compound	space group	system	theory	result
Zr2Co16Si12Ge5	No. 46	-	ML-r²SCAN+rVV10	negative of the ratio of the real to the imaginary part of the permittivity at 633 nm 0.00
Tl2F2Se	No. 166	-	ML-r²SCAN+rVV10	in-plane (ab) electron effective mass 0.47 m_0
Cu2InGaS4	No. 82	T/K = 300	ML-DFT-r2SCAN	coherences' conductivity κC as a percentage of total lattice thermal conductivity 1.6
ZrPtZn2	No. 63	-	ML-DFT-r2SCAN	Poisson ratio 0.364